At the ML-HSE level, amorphous Sb27As12Ge13S29Te19 (remark: a learned potential made the glass) shows a predicted band gap (tail states excluded) of 1.64 eV.

According to ML-r²SCAN, Al0.56La0.25Si0.12Ta0.07O1.63 glass (remark: a learned potential made the glass) has a predicted Eg including tail states of 4.23 eV.

At the ML-r²SCAN level, Ga0.58Y0.38La0.04O1.5 glass (remark: a learned potential made the glass) shows a predicted Eg including tail states of 3.64 eV.

At the ML-HSE level, amorphous Ge58Ti25Y17 oxynitride with 24% N (remark: a learned potential made the glass) shows a predicted Eg including tail states of 3.49 eV.

At the ML-HSE level, Si0.58Zr0.42O2 glass (remark: a learned potential made the glass) shows a predicted Eg including tail states of 5.41 eV.

According to ML-HSE, amorphous S39Ti11Te50 (remark: a learned potential made the glass) has a predicted band gap (tail states excluded) of 1.42 eV.

According to ML-r²SCAN, La0.65Al0.23Ta0.06Si0.06O1.59 glass (remark: a learned potential made the glass) has a predicted Eg including tail states of 4.11 eV.

According to ML-HSE, amorphous Si73Ta14Sr13 oxide (remark: a learned potential made the glass) has a predicted Eg including tail states of 5.18 eV.

According to ML-r²SCAN, Si0.79Y0.13La0.08O1.895 glass (remark: a learned potential made the glass) has a predicted Eg including tail states of 4.65 eV.

According to ML-r²SCAN, amorphous Mg67S33 oxide (remark: a learned potential made the glass) has a predicted Eg including tail states of 4.13 eV.

At the ML-r²SCAN+D3 level, As5Ge31Sb64 glass (remark: a learned potential made the glass) shows a predicted band gap (tail states excluded) of 1.04 eV.

According to ML-HSE, amorphous Si34Al33Ta33 oxynitride with 12% N (remark: a learned potential made the glass) has a predicted Eg including tail states of 4.07 eV.

According to ML-HSE, Al0.44Si0.37Y0.19O1.685 glass (remark: a learned potential made the glass) has a predicted Eg including tail states of 5.63 eV.

At the ML-HSE level, Ge26S39Sb4Se31 glass (remark: a learned potential made the glass) shows a predicted band gap (tail states excluded) of 2.68 eV.

At the ML-HSE level, As4Ga10Ge48S38 glass (remark: a learned potential made the glass) shows a predicted band gap (tail states excluded) of 1.80 eV.

According to ML-r²SCAN, amorphous Si60Al40 oxynitride with 22% N (remark: a learned potential made the glass) has a predicted Eg including tail states of 3.77 eV.

According to ML-r²SCAN+D3, Al9Ga3Se21Te67 glass (remark: a learned potential made the glass) has a predicted band gap (tail states excluded) of 0.99 eV.

At the ML-r²SCAN+D3 level, S0.7Se0.3 glass (remark: a learned potential made the glass) shows a predicted band gap (tail states excluded) of 2.23 eV.

According to ML-r²SCAN+D3, As18Ge10Se11Te61 glass (remark: a learned potential made the glass) has a predicted band gap (tail states excluded) of 1.05 eV.

According to ML-HSE, Ga19Se74Si7 glass (remark: a learned potential made the glass) has a predicted band gap (tail states excluded) of 2.02 eV.

According to ML-HSE, amorphous Si51Mg34La15 oxynitride with 34% N (remark: a learned potential made the glass) has a predicted Eg including tail states of 4.19 eV.

According to ML-r²SCAN+D3, S71Sb29 glass (remark: a learned potential made the glass) has a predicted band gap (tail states excluded) of 1.42 eV.

According to ML-HSE, SiAlYOxNy glass (Si:Al:Y = 71:21:8, O:N = 67:33) (remark: a learned potential made the glass) has a predicted Eg including tail states of 4.59 eV.

At the ML-r²SCAN level, Mg0.41Al0.32Si0.2Ti0.07O1.43 glass (remark: a learned potential made the glass) shows a predicted Eg including tail states of 3.54 eV.

At the ML-r²SCAN+D3 level, amorphous Ge20Si9Te48Se23 (remark: a learned potential made the glass) shows a predicted band gap (tail states excluded) of 1.15 eV.

According to ML-HSE, Si0.68La0.32O1.84 glass (remark: a learned potential made the glass) has a predicted Eg including tail states of 5.81 eV.

At the ML-HSE level, non-crystalline Al0.42Si0.39Sc0.19O1.7 (remark: a learned potential made the glass) shows a predicted Eg including tail states of 5.57 eV.

According to ML-HSE, Al0.54Si0.39Ti0.07O1.73 glass (remark: a learned potential made the glass) has a predicted Eg including tail states of 4.58 eV.

According to ML-r²SCAN+D3, S54Sb14Si17Te15 glass (remark: a learned potential made the glass) has a predicted band gap (tail states excluded) of 1.82 eV.

At the ML-r²SCAN+D3 level, amorphous Ge20Sb10Te56Se14 (remark: a learned potential made the glass) shows a predicted band gap (tail states excluded) of 1.04 eV.

According to ML-HSE, As29S9Si4Te58 glass (remark: a learned potential made the glass) has a predicted band gap (tail states excluded) of 1.44 eV.

At the ML-HSE level, Si0.66Ta0.25Al0.09O2.08 glass (remark: a learned potential made the glass) shows a predicted Eg including tail states of 5.07 eV.